Output of a DFT surrogate (not calculations):

ML-r2SCAN + SOC run on Si16H14O2S (P-1, no. 2) finished: conduction spin splitting = 0 meV
ML-r2SCAN + SOC run on H14C3Se6O3 (C2/m, no. 12) finished: conduction spin splitting = 0 meV
ML-r2SCAN + SOC run on CdCs2O2 (P4/mcc, no. 124) finished: conduction spin splitting = 0 meV
ML-r2SCAN + SOC run on CdRbI3 (Cmc21, no. 36) finished: conduction spin splitting = 0 meV
ML-r2SCAN + SOC run on Zn4O2NF (Pc, no. 7) finished: conduction spin splitting = 0 meV
ML-r2SCAN + SOC run on MgCaBaTeO6 (P-1, no. 2) finished: conduction spin splitting = 0 meV
ML-r2SCAN + SOC run on LiScHgS3 (P21/m) finished: conduction spin splitting = 0 meV
ML-r2SCAN + SOC run on PbRh2Sc6K4S16 (P42/nmc, no. 137) finished: conduction spin splitting = 0 meV
ML-r2SCAN + SOC run on BaMgSbH (P3m1) finished: conduction spin splitting = 5 meV
ML-r2SCAN + SOC run on Pa2SrCs2O7 (I4/mmm, no. 139) finished: conduction spin splitting = 0 meV
ML-r2SCAN + SOC run on S8HCsN4O2 (P-1) finished: conduction spin splitting = 0 meV
ML-r2SCAN + SOC run on Ga2CaBr8 (C2/m, no. 12) finished: conduction spin splitting = 0 meV
ML-r2SCAN + SOC run on UO2(TeO3) (P21/c) finished: conduction spin splitting = 0 meV
ML-r2SCAN + SOC run on PbBrAsO4 (P2/c, no. 13) finished: conduction spin splitting = 0 meV
ML-r2SCAN + SOC run on NbBaSbO6 (P-31c, no. 163) finished: conduction spin splitting = 0 meV
ML-r2SCAN + SOC run on B4COCl6 (Pnma, no. 62) finished: conduction spin splitting = 0 meV